compound & symmetry & method & predicted least direct gap [eV] \\
\hline
Ti3H6C9O13 & Pnma & ML-r2SCAN+rVV10 & 1.43 \\
RuBr₃ & P-1 & ML-r2SCAN+U+rVV10 & 0.59 \\
Li₂Al₃SbO₅F₄ & P2₁2₁2₁ & ML-HSE & 5.55 \\
KPaBr₆ & P2₁/m & ML-r2SCAN+rVV10 & 2.14 \\
Sr₃TeO₆ & C2/c & ML-HSE & 5.17 \\
Nb₂OF₈ & P2/c & ML-HSE & 6.11 \\
KNaScBO4 & R3m & ML-HSE & 5.23 \\
Na3In3Bi2Se3O18 & P321 & ML-HSE & 3.71 \\
K₂MgGeTe₄ & Pnma & ML-r²SCAN & 1.19 \\
TlRb₂CuF₆ & P2₁/c & ML-r²SCAN & 0.52 \\
C₁₆H₁₈NO₃P & P-1 & ML-r2SCAN+rVV10 & 3.71 \\
Na₃NiScVMo₂O₈ & C222 & ML-r2SCAN+U & 1.74 \\
FeOCl-type ZrNBr & - & ML-r2SCAN+rVV10 & 2.20 \\
KMo(PO4)F2 & P-1 & ML-r2SCAN+rVV10 & 1.12 \\
AgNi₂FeF₈ & P1 & ML-HSE & 2.62 \\
Sr₇CaHf₄Ti₄N₁₆ & Cm & ML-r²SCAN & 1.32 \\
Ge₂₂H₁₆N₂O₁₂ & P-1 & ML-r2SCAN+rVV10 & 2.07 \\
LiBaCeTe3 & Cmcm & ML-r2SCAN+rVV10 & 0.83 \\
La₃Zn₃AsGe₂O₁₄ & P321 & ML-HSE & 4.88 \\
Y₅O₂NS₄ & C2/m & ML-r²SCAN & 2.17 \\
HInSnS₄ & Imma & ML-HSE & 1.65 \\
Na3CuO2 & Ibam & ML-HSE & 2.82 \\
CuGaGeS₄ & Cmcm & ML-HSE & 2.04 \\
Ba3Na2Li4Sn3S12 & P-1 & ML-HSE & 3.48 \\